Machine-learning estimates, not calculations

Calculations on As migration by the interstitial mechanism in GaP [F-43m] (zinc-blende, charge +2) with estimated DFT-r2SCAN yield a migration barrier of 0.97 eV.
With ML-predicted DFT-HSE06, we obtain for a Sc substitutional on Hf adjacent to a N substitutional on O in baddeleyite-type hafnium dioxide (remark: shallow levels aren't counted) a (2+/3+) triple donor level above the valence band of 1.5 eV.
With ML-predicted DFT-HSE06, we obtain for a Re substitutional on Hf adjacent to an In substitutional on Hf in monoclinic ordered Hf$_{0.5}$Zr$_{0.5}$O$_2$ [Pc, #7] (ordered alloy structure) an association energy for In$_\text{Hf}^{-}$ + Re$_\text{Hf}^{4-}$ → (In$_\text{Hf}$–Re$_\text{Hf}$)$^{5-}$ (> 0 is attractive) of -0.37 eV.
Calculations on Na at an interstitial site adjacent to a N substitutional on Si in 4H-silicon carbide [P6$_3$mc, #186] with ML-DFT-HSE06 yield an association energy for Fermi level at the conduction band minimum (> 0 is attractive) of 1.58 eV.
Calculations on an O vacancy adjacent to a Cl substitutional on N in sinoite (disilicon dinitride oxide) with surrogate DFT-HSE06 (remark: shallow levels aren't counted) yield a (2-/-) double acceptor level below the conduction band of 0.91 eV.
Calculations on a Cl substitutional on As adjacent to a B substitutional on Ga in gallium(III) arsenide with surrogate DFT-HSE06 yield an association energy for Fermi level at the conduction band minimum (> 0 is attractive) of 0.32 eV.
With ML-predicted DFT-HSE06, we obtain for Ca on La's site next to Ga on Al's site in rhombohedral LaAlO3 [R-3c] (remark: shallow levels aren't counted) a (-/+) transition level below the conduction band of 5.01 eV.
With ML-predicted DFT-HSE06, we obtain for Re on Ti's site next to interstitial Cr in tetragonal SrTiO3 [I4/mcm] an association energy for Fermi level in the middle of the gap (> 0 is attractive) of -0.05 eV.
Calculations on a Lu substitutional on Al adjacent to a Ca substitutional on Al in θ-aluminium oxide with ML-estimated DFT-HSE06 (remark: shallow levels aren't counted) yield a (0/+) donor level above the valence band of 0.48 eV.
Calculations on a Re substitutional on Zr adjacent to a B substitutional on Zr in monoclinic zirconium oxide [P2$_1$/c, #14] with ML-estimated DFT-HSE06 yield an association energy for B$_\text{Zr}^{-}$ + Re$_\text{Zr}^{2+}$ → (B$_\text{Zr}$–Re$_\text{Zr}$)$^{+}$ (> 0 is attractive) of 0.91 eV.
With ML-DFT-HSE06, we obtain for Na at an interstitial site adjacent to a Na substitutional on In in cubic indium sesquioxide (remark: shallow levels aren't counted) a (-/0) acceptor level above the valence band of 0.61 eV.
With surrogate DFT-r2SCAN, we obtain for diffusion of the W$_\text{Zn}$-V$_\text{Zn}$ complex in zinc(II) selenide (2+ charge state) a migration barrier of 1.93 eV.
Calculations on Si migration by the interstitial mechanism in Ge [Fd-3m] (diamond-cubic, charge 0) with surrogate DFT-r2SCAN yield a migration barrier of 0.51 eV.
Calculations on a Ti substitutional on Ga adjacent to an Al substitutional on Ga in gallium(III) nitride with estimated DFT-HSE06 yield an association energy for Al$_\text{Ga}^{0}$ + Ti$_\text{Ga}^{+}$ → (Al$_\text{Ga}$–Ti$_\text{Ga}$)$^{+}$ (> 0 is attractive) of 0.01 eV.
With ML-DFT-HSE06, we obtain for an O vacancy adjacent to a Mg substitutional on Zr in zircon (ZrSiO$_4$) an association energy for Fermi level in the middle of the gap (> 0 is attractive) of 1.92 eV.
With ML-predicted DFT-HSE06, we obtain for a native Ga interstitial adjacent to an As substitutional on Ga in β-gallia [C2/m, #12] (remark: shallow levels aren't counted) a (-/+) transition level above the valence band of 4.15 eV.
Calculations on a P vacancy adjacent to a Re substitutional on In in indium(III) phosphide with ML-DFT-HSE06 (remark: shallow levels aren't counted) yield a (2+/3+) triple donor level above the valence band of 0.02 eV.
Calculations on vanadium at an interstitial site adjacent to a Br substitutional on As in c-boron arsenide with ML-estimated DFT-HSE06 yield an association energy for Br$_\text{As}^{0}$ + vanadium$_\text{i}^{0}$ + e⁻ → (Br$_\text{As}$–vanadium$_\text{i}$)$^{-}$ (> 0 is attractive) of 0.84 eV.
Calculations on Ti diffusing interstitially in magnesia (3+ charge state) with ML-DFT-HSE06 yield a migration barrier of 1.59 eV.
Calculations on a W substitutional on La adjacent to a S substitutional on O in hexagonal lanthanum(III) oxide [P$\bar{3}$m1, #164] with ML-estimated DFT-HSE06 yield an association energy for S$_\text{O}^{0}$ + W$_\text{La}^{2-}$ → (S$_\text{O}$–W$_\text{La}$)$^{2-}$ (> 0 is attractive) of 1.37 eV.
Calculations on Ca on Ce's site next to interstitial Fe in ceria (CeO2) [Fm-3m] with ML-predicted DFT-HSE06 yield an association energy for Ca$_\text{Ce}^{2-}$ + Fe$_\text{i}^{0}$ → (Ca$_\text{Ce}$–Fe$_\text{i}$)$^{2-}$ (> 0 is attractive) of 0.48 eV.
With ML-predicted DFT-r2SCAN, we obtain for diffusion of the C$_\text{Ni}$-V$_\text{Ni}$ complex in fluorite-type nickel disilicide [Fm$\bar{3}$m, #225] a migration barrier of 2.84 eV.
Calculations on vanadium at an interstitial site adjacent to Li at an interstitial site in cubic dicopper oxide [Pn$\bar{3}$m, #224] with estimated DFT-HSE06 yield an association energy for neutral defects (> 0 is attractive) of 0.81 eV.
Calculations on a substitutional vanadium atom adjacent to a substitutional Mg atom in diamond (carbon) with ML-predicted DFT-HSE06 yield an association energy for Mg$_\text{C}^{-}$ + vanadium$_\text{C}^{0}$ → (Mg$_\text{C}$–vanadium$_\text{C}$)$^{-}$ (> 0 is attractive) of 4.29 eV.